Task: estimate the ML-r²SCAN+rVV10 result for the (011) surface of NdLuTi2O7 in Ima2 (remark: 4f levels left out).
Answer: ionisation energy 6.46 eV

Task: estimate the ML-PBEsol+U result for MnSn3S6 in Cmmm, orthorhombic (remark: without LO-TO splitting).
Answer: highest optical phonon frequency at Γ 313 cm-1

Task: estimate the ML-r2SCAN result for Sc2ZrCrN4 in P-1, triclinic.
Answer: predicted bandgap energy 0.00 eV

Q: What does ML-r2SCAN give for Sm6Zn3Ga3Ru2 in I-4?
A: The electrical resistivity at 300 K is 180 μΩ cm.